Rough figures, taken from calculations and perturbed at random

According to approximate HSE06, Si on Hf's site next to W on Hf's site in monoclinic HfO2 (P21/c) has a +2/+1 charge-state transition energy above the VBM of 3.03 eV.